ML-r²SCAN+rVV10 with HSE06 band edges predicts that F-43m GaP(110) on Ibam Ba2ZnAs2(010) has a valence band offset (GaP relative to Ba₂ZnAs₂) of -0.74 eV.